Estimated by a model fitted to DFT

When Tl(0001) with a Ni₃Sn₄(001) overlayer is calculated with surrogate r2SCAN+rVV10, the interfacial work of separation is 1.3 J/m^2.